Surrogate-model predictions

| Compound | Theory | Remark | Result |
|---|---|---|---|
| cubic NiMnSb(111) covered by cubic Al(110) | estimated r2SCAN+rVV10 | - | work of separation per unit area 2.67 J m-2 |
| P4/mbm Nb3B2(110) on I4/mmm PbF4(001) | estimated r2SCAN+rVV10 | this method failed a lab check: work of separation | work of separation per unit area 6.51 J m-2 |
| I4/mcm Ta2Si(112) on P63/mmc MgMoN2(10-10) | estimated r2SCAN+rVV10 | this method failed a lab check: work of separation | work of separation per unit area 2.78 J m-2 |
| Ni(111) deposited on SrVO3(110) (cubic perovskite structure) | estimated r2SCAN+rVV10 | this method has passed no lab check, and failed one on pairs that react | interface separation energy 1.48 J m-2 |
| hexagonal NiAs(10-10) covered by cubic Pb(110) | estimated r2SCAN+rVV10 | - | work of separation per unit area 1.57 J m-2 |
| orthorhombic BiInO3(010) covered by cubic RuAl(110) | estimated r2SCAN+rVV10 | this method failed a lab check: work of separation | work of separation per unit area 2.15 J m-2 |
| SiO2(101) [P41212] covered by rhombohedral IrF3(0001) | estimated r2SCAN+rVV10 | - | work of separation per unit area 2.08 J m-2 |
| tetragonal Ga2Te5(100) covered by hexagonal TaSi2(10-11) | estimated r2SCAN+rVV10 | this method failed a lab check: work of separation | work of separation per unit area 1.4 J m-2 |
| hexagonal Zr2N2S(0001) covered by hexagonal MoP(10-11) | estimated r2SCAN+rVV10 | this method failed a lab check: work of separation | work of separation per unit area 2.46 J m-2 |
| P63/mmc La(0001) on Pm-3m LaSn3(100) | estimated r2SCAN+rVV10 | - | work of separation per unit area 2.35 J m-2 |
| Pt(001) on TaSi2(11−21) (C40 structure) | estimated r2SCAN+rVV10 | this method has passed no lab check, and failed one on pairs that react | interface separation energy 4.85 J m-2 |
| monoclinic PbTi3O7(100) covered by cubic CuCl(110) | estimated r2SCAN+rVV10 | - | work of separation per unit area 0.56 J m-2 |
| cubic AlSb(111)A covered by tetragonal In(101) | estimated r2SCAN+rVV10 | this method failed a lab check: work of separation | work of separation per unit area 0.91 J m-2 |
| P42/mnm Bi2MgO6(100) on Fmmm Cs2P3(001) | estimated r2SCAN+rVV10 | - | work of separation per unit area 0.85 J m-2 |
| Fm-3m CaS(100) on Fm-3m PbSe(100) | estimated r2SCAN+rVV10 | - | work of separation per unit area 0.38 J m-2 |
| rhombohedral Ni3C(11-23) covered by cubic NdCd(111) | estimated r2SCAN+rVV10 | - | work of separation per unit area 3.39 J m-2 |
| Be(0001) on RuB2(210) (ruthenium diboride structure) | estimated r2SCAN+rVV10 | this method has passed no lab check, and failed one on pairs that react | interface separation energy 3.45 J m-2 |
| Rh(111) deposited on NbSi2(11−21) (C40 structure) | estimated r2SCAN+rVV10 | this method has passed no lab check, and failed one on pairs that react | interface separation energy 5.21 J m-2 |
| cubic Ag3PO4(110) covered by cubic KCl(110) | estimated r2SCAN+rVV10 | - | work of separation per unit area 0.72 J m-2 |
| trigonal SrZn2As2(10-11) covered by tetragonal Sr3Ti2O7(001) | estimated r2SCAN+rVV10 | - | work of separation per unit area 0.56 J m-2 |
| R-3m PtCoO2(0001) on I41md TaP(001) | estimated r2SCAN+rVV10 | - | work of separation per unit area 7.29 J m-2 |
| Cmcm CaAg(001) on I-42d ZnSnAs2(110) | estimated r2SCAN+rVV10 | this method failed a lab check: work of separation | work of separation per unit area 1.65 J m-2 |
| cubic Bi12GeO20(100) covered by tetragonal Ca4As2O(001) | estimated r2SCAN+rVV10 | - | work of separation per unit area 1.09 J m-2 |
| cubic Pt(111) covered by hexagonal Pr(0001) | estimated r2SCAN+rVV10 | - | work of separation per unit area 4.51 J m-2 |